Estimated by a model fitted to DFT

estimated HSE06 run on monoclinic hafnium dioxide (P21/c), defect pair of Mn on the Hf site and N on the O site (remark: shallow levels aren't counted) finished: charge-state transition level (3+/2+) referenced to the VBM = 1.26 eV
estimated r2SCAN run on 4H-carborundum (P63mc), Si-vacancy-assisted migration of Si-site F, q=0 finished: migration barrier = 5.91 eV
ML-HSE06 run on wurtzite GaN (P63mc), interstitial Cl next to interstitial vanadium (V, which isn't a vacancy) finished: binding energy for Cl_i[1-] + vanadium_i[1+] ⇌ (Cl_i-vanadium_i)[0] (positive means attraction) = 1.32 eV